Values estimated by a neural network for real and hypothetical materials (not simulated directly)

compound & symmetry & theory & predicted bandgap energy [eV] \\
\hline
monoclinic Tl$_{2}$Sc$_{2}$NpSe$_{6}$ & C2/m, monoclinic & ML-HSE & 1.69 \\